Learned estimates of DFT results:

ML-RPBE gives the (110) facet of Al₂VNi₃TeO₁₀ (Ia3̄, no. 206) an adsorption energy of O by RPBE of 0.77 eV.
an ML model of the study of adsorption in HSE06 (starting from r2SCAN's structures) predicts that the (0001) facet of Cu₃In₂Si₃ (R3̄m, no. 166) has an adsorption energy of O by HSE06 of 0.62 eV.
an ML model of the study of adsorption in HSE06 (starting from r2SCAN's structures) predicts that the (0001) facet of PbY₂S₄ (R3̄m, no. 166) has an adsorption energy of H by HSE06 of 1.38 eV.
ML-RPBE gives the (10-1) surface of Ba10YMg14ZnIn8 (Cm) an adsorption energy of H by RPBE of -0.45 eV.
ML-r²SCAN predicts that the (301) facet of Na₂AgSn₃Ir₃Pd (P4/mbm, no. 127) has an adsorption energy of F by r2SCAN of -1.05 eV.
ML-RPBE gives the (012) facet of Pt₃IrSi₄ (P2₁/m, no. 11) an adsorption energy of H by RPBE of -0.64 eV.
ML-RPBE gives the (100) surface of MnGe (P4/mmm) an adsorption energy of C by RPBE of 2.82 eV.
ML-BEEF-vdW, on RPBE's structures predicts that the (107) surface of Ba6Rh2P (Imm2) has an adsorption energy of OOH by BEEF-vdW of 1.20 eV.
ML-r²SCAN predicts that the (21-31) surface of Hf2Nb4Co3Te6 (P-62m) has an adsorption energy of OOH by r2SCAN of 2.43 eV.
ML-RPBE predicts that the (0001) surface of Ni2TaMg (P63/mmc) has an adsorption energy of O by RPBE of -1.51 eV.
ML-r²SCAN gives the (010) surface of Yb4MgC3P2 (Pnma) an adsorption energy of H by r2SCAN of -0.56 eV.
ML-RPBE predicts that the (001) facet of Pt₃P₄ (Pbca, no. 61) has an adsorption energy of OH by RPBE of -0.13 eV.